Estimated by a model fitted to DFT

* α-V2C (110) with a cubic YH2 (110) overlayer: surrogate r2SCAN+rVV10 work of separation 3.05 J/m²
* R-3m NaInS2(10-14) on F-43m CdTe(110): surrogate r2SCAN+rVV10 work of separation 0.28 J/m²